Approximate values from a learned model for real and hypothetical materials.

Formula  Symmetry  Functional  IIR of the strongest band [km/mol]
DyWO4Cl  C2/m, no. 12  ML-r2SCAN  1344
Cs2ZrPb2O7  P-421m  ML-r2SCAN  2690
U7Al16WO48  Amm2  ML-r2SCAN+rVV10 and r2SCAN  5062
TiNbO4  I4_1md, no. 109  ML-r2SCAN+U  2580
Lu2Zn2O5  Pna2_1, no. 33  ML-r2SCAN and HSE06  1003
AgSnO(AsO4)  C2/c, no. 15  ML-r2SCAN  877
Cs6Bi2Te3Se3  C2/m, no. 12  ML-r2SCAN+rVV10 and r2SCAN  321
Sr8Mg6Te3Se9  C2/c, no. 15  ML-r2SCAN  764
BeZn2P2  P1, no. 1  ML-r2SCAN  455
La2ZnCoO6  C2/m, no. 12  ML-r2SCAN+U  1343
Dy3Cu3Sb4  I-43d, no. 220  ML-r2SCAN  769
CdP2O6  P-31m  ML-r2SCAN  4732
TiGe2O4  C2/c  ML-r2SCAN+rVV10 and r2SCAN  2011
Bi2TeSe2  R3m, no. 160  ML-r2SCAN+rVV10 and r2SCAN  1551
ZnGe2O5  Cmcm, no. 63  ML-r2SCAN  1121
CaMn2As2  I4/mmm, no. 139  ML-r2SCAN and PBEsol+U  624